Approximate values from a learned model for known or invented materials (not calculations).

a-SiO₂/a-HfO₂ interface with Nd–Sc oxide interlayer (cation ratio 75:25) by ML-r2SCAN (remark: a learned potential made the glass; this method failed a lab check; the HfO2 is largely crystalline) => threshold shift -0.492 V
ordered Rb₀.₅Li₀.₅BH₄ in I4̄2d, #122, evaluated at temperature T = 300 K by ML-r2SCAN => isotopically pure lattice thermal conductivity 1.29 W/(m K)
NaGdNpGeF8 in P21/c by ML-PBEsol+U (remark: without LO-TO splitting) => highest zone-center phonon 464 cm⁻¹
ordered Li₂Mo₀.₈W₁.₂S₇ in P2₁, #4, point defect v_Li by ML-r2SCAN with HSE06 band edges (remark: further charges may be stable) => transition level above valence band (0/-1) 0.59 eV
Sc3Rh2Al in P4/mmm by ML-r2SCAN => shear modulus 52 GPa
Ga₀.₈₇₅In₀.₁₂₅As/ZnS₀.₅Se₀.₄₃₇₅Te₀.₀₆₂₅ heterostructure, coherently strained to (001)-oriented GaAs₀.₃₇₅Sb₀.₆₂₅ by ML-HSE06 with spin–orbit coupling (remark: this method failed a lab check) => electron barrier from the first layer into the second 0.51 eV
FeRuPd2 in I4/mmm, Ru and Pd on each other's sites, charge: 0 by ML-r2SCAN => energy to exchange two nearby atoms 0.10 eV
ordered Hg₀.₅Zn₀.₅Se in I4̄2d, #122 by ML-r2SCAN => electronic permittivity by r2SCAN 9.1